According to ML-r²SCAN, amorphous Al2O3/La2O3-doped SiO2 (9.1 mol% Al2O3 and 4.5 mol% La2O3) (remark: a learned potential made the glass) has an E_form of -3.01 eV atom⁻¹.